# Output of a DFT surrogate for materials that may not exist

PtIn6Al2O8 [Fm-3m]
functional: ML-DFT (r2SCAN)
electronic permittivity by r2SCAN: 6.50

BaHf₀.₇₅Ti₀.₂₅O₃/KTaO₃ heterojunction, strained to SrHf₀.₇₅Sn₀.₂₅O₃ (001)
functional: an ML model of a dielectric-dependent hybrid + spin-orbit coupling
remark: this method failed a lab check
electron barrier from the first layer into the second: -0.66 eV

CoLaGe [P-62m]
functional: ML-DFT (r2SCAN)
estimated band gap: 0.00 eV

NbTmSr₂O₆ [Imm2]
functional: ML-hybrid DFT (HSE06)
electronic permittivity: 3.98

non-crystalline Hf₂₁Zr₉.₃Si₃O₆₆.₇
functional: ML-r2SCAN+rVV10
remark: a learned potential made the glass
formation energy: -3.64 eV/atom

InAs₀.₁₈₇₅P₀.₈₁₂₅/InAs₀.₆₂₅P₀.₃₇₅ heterojunction, strained to In₀.₁₈₇₅Ga₀.₈₁₂₅As (001)
functional: ML-HSE06 + spin-orbit coupling
remark: this method failed a lab check
hole barrier from the first layer into the second: -0.28 eV

C₁₈H₂₀O [P-1]
functional: ML-r2SCAN+rVV10
hole mass: 9.5 m_e

FeCoIn₂O₆ [P2₁/c]
functional: ML-hybrid DFT (HSE06)
estimated band gap: 3.06 eV

TlF₄ [C2/m]
functional: ML-r2SCAN+rVV10
mean electron effective mass: 2.12 electron masses

CrInSbO₆ [P-42₁m]
functional: ML-hybrid DFT (HSE06)
estimated band gap: 2.09 eV

PbSnO3/LaGa0.75In0.25O3 on SrZr0.25Ti0.75O3(001)
functional: an ML model of a dielectric-dependent hybrid + spin-orbit coupling
remark: this method failed a lab check
electron barrier from the first layer into the second: 1.76 eV

HgLiAsO₄ [C2]
functional: ML-DFT (r2SCAN)
estimated band gap: 2.30 eV